formula  space group  case  theory  remark  result
orthorhombic GdB₂C  Pbam  (211) slab  ML-r²SCAN  -  r2SCAN-calculated adsorption energy E_ads for CO -2.10 eV
Fm-3m Be2C(111) on Fd-3m C(110)  -  -  ML-r2SCAN+rVV10 with HSE06 band edges  -  valence band offset E_v(Be₂C) − E_v(C) 1.04 eV
trigonal Sr₃Al₃Ge₂SbTe₁₄  P321  Sn_Sb center  ML-DD-RSH-CAM  further charges may be stable  (−/0) acceptor level above the valence band 0.35 eV
Ba2MnUO6  Fm-3m  -  ML-PBEsol+U  without LO-TO splitting  highest Γ-point phonon frequency 708 cm^-1
Zr2TiBi  I4/mcm  -  ML-r²SCAN  -  predicted band-gap energy 0.00 eV
rhombohedral Hf₃Co₈Al  R3m  -  ML-r²SCAN  -  predicted band-gap energy 0.00 eV
CaPbZrTiO6  P21  at 300 K  ML-r²SCAN  -  monoisotopic lattice thermal conductivity 1.84 W m⁻¹ K⁻¹
tetragonal KInAlNbO₆  P4mm  (001) slab  ML-r²SCAN  -  ionization energy 4.06 eV
BL TiSe₂ (SG #160)  -  -  ML-r2SCAN+rVV10  this method failed a lab check  work of separation W_sep 0.329 J/m2
hexagonal SrAl₂Hf₂  P6₃/mmc  V_Al× center, Al-rich  ML-r²SCAN  -  E_form 2.31 eV
orthorhombic magnesium orthotitanate  Imma  (101) slab, from the bulk band edges  ML-r²SCAN  -  ionization energy 4.64 eV
triclinic ordered Ga₁.₇₅Al₀.₂₅O₃  P-1  C_O center  ML-HSE  further charges may be stable  (0/+) donor level above the valence band 2.52 eV